Output of a DFT surrogate for possibly hypothetical materials (not first-principles results)

AgMg(110) on CoSi2(110) (fluorite structure) / ML-r2SCAN+rVV10 (remark: this method failed a lab check) / work of separation W_sep 2.47 J m-2
Sn(100)/CaF2(110) (fluorite structure) / ML-r2SCAN+rVV10 (remark: this method failed a lab check) / work of separation W_sep 0.33 J m-2
Pt3Sn(111) on Ta2Si(112) (CuAl2 structure) / ML-r2SCAN+rVV10 (remark: this method failed a lab check) / work of separation W_sep 4.11 J m-2
Sr(111)/ZnO(10−10) (wurtzite structure) / ML-r2SCAN+rVV10 (remark: this method failed a lab check) / work of separation W_sep 1.71 J m-2
Pd(111)/TiN(110) (rock salt structure) / ML-r2SCAN+rVV10 (remark: this method failed a lab check) / work of separation W_sep 3.60 J m-2
Pd(111)/ZrN(110) (rock salt structure) / ML-r2SCAN+rVV10 (remark: this method failed a lab check) / work of separation W_sep 3.86 J m-2
Pt(111)/SiO2(001) (α-cristobalite structure) / ML-r2SCAN+rVV10 (remark: this method failed a lab check) / work of separation W_sep 1.76 J m-2
Bi(0001)/LaAlO3(10−14) (rhombohedral perovskite structure) / ML-r2SCAN+rVV10 (remark: this method failed a lab check) / work of separation W_sep 0.39 J m-2
Sb(0001)/HfN(110) (rock salt structure) / ML-r2SCAN+rVV10 (remark: this method failed a lab check) / work of separation W_sep 1.57 J m-2
NiAl(110)/MgWO4(−111) (wolframite structure) / ML-r2SCAN+rVV10 (remark: this method failed a lab check) / work of separation W_sep 0.79 J m-2
TiN(001)/SrO-terminated SrTiO3(001) (cubic perovskite structure) / ML-r2SCAN+rVV10 (remark: this method failed a lab check) / work of separation W_sep 0.78 J m-2
CuAu(101) on YOF(0001) (rhombohedral oxyfluoride structure) / ML-r2SCAN+rVV10 (remark: this method failed a lab check) / work of separation W_sep 0.46 J m-2
Ni(001)/B-terminated TiB2(0001) (aluminium diboride structure) / ML-r2SCAN+rVV10 (remark: this method failed a lab check) / work of separation W_sep 5.51 J m-2
AgMg(110)/Nb2O5(111) (B-type pentoxide structure) / ML-r2SCAN+rVV10 (remark: this method failed a lab check) / work of separation W_sep 1.23 J m-2
Sb(0001) on C(110) (diamond structure) / ML-r2SCAN+rVV10 (remark: this method failed a lab check) / work of separation W_sep 1.82 J m-2
Al3Sc(111)/HfO2(001) (tetragonal zirconia structure) / ML-r2SCAN+rVV10 (remark: this method failed a lab check) / work of separation W_sep 1.32 J m-2
Ti(0001)/TiSi2(010) (C49 structure) / ML-r2SCAN+rVV10 (remark: this method failed a lab check) / work of separation W_sep 4.35 J m-2
Bi(0001)/CaTiO3(100) (orthorhombic perovskite structure) / ML-r2SCAN+rVV10 (remark: this method failed a lab check) / work of separation W_sep 0.35 J m-2
Ta(110)/MoB(112) (α-MoB structure) / ML-r2SCAN+rVV10 (remark: this method failed a lab check) / work of separation W_sep 5.12 J m-2
Al(111)/PbWO4(101) (scheelite structure) / ML-r2SCAN+rVV10 (remark: this method failed a lab check) / work of separation W_sep 0.56 J m-2
Pb(111)/ZrC(110) (rock salt structure) / ML-r2SCAN+rVV10 (remark: this method failed a lab check) / work of separation W_sep 2.29 J m-2
Ag(001) on Ti-ended CaTiO3(010) (orthorhombic perovskite structure) / ML-r2SCAN+rVV10 (remark: this method failed a lab check) / work of separation W_sep 0.88 J m-2
Rh(001) on MoB(112) (α-MoB structure) / ML-r2SCAN+rVV10 (remark: this method failed a lab check) / work of separation W_sep 5.09 J m-2
Al3Sc(111)/Hf-terminated SrHfO3(010) (orthorhombic perovskite structure) / ML-r2SCAN+rVV10 (remark: this method failed a lab check) / work of separation W_sep 1.25 J m-2
Re(0001)/CaZrO3(001) (orthorhombic perovskite structure) / ML-r2SCAN+rVV10 (remark: this method failed a lab check) / work of separation W_sep 1.69 J m-2
TiN(001)/ReO3(110) (rhenium trioxide structure) / ML-r2SCAN+rVV10 (remark: this method failed a lab check) / work of separation W_sep 1.77 J m-2
Pt(111)/Ti2N(101) (anti-rutile structure) / ML-r2SCAN+rVV10 (remark: this method failed a lab check) / work of separation W_sep 4.48 J m-2
Ag(001) on CaZrO3(001) (orthorhombic perovskite structure) / ML-r2SCAN+rVV10 (remark: this method failed a lab check) / work of separation W_sep 0.84 J m-2
Pb(001)/Sr2TiO4(001) (K2NiF4 structure) / ML-r2SCAN+rVV10 (remark: this method failed a lab check) / work of separation W_sep 0.50 J m-2
Ba(110)/AlF3(01−12) (rhombohedral trifluoride structure) / ML-r2SCAN+rVV10 (remark: this method failed a lab check) / work of separation W_sep 1.14 J m-2
Ga(010)/HfO2(100) (polar orthorhombic hafnia structure) / ML-r2SCAN+rVV10 (remark: this method failed a lab check) / work of separation W_sep 0.88 J m-2
Zn(0001)/Ta2O5(110) (B-type pentoxide structure) / ML-r2SCAN+rVV10 (remark: this method failed a lab check) / work of separation W_sep 0.70 J m-2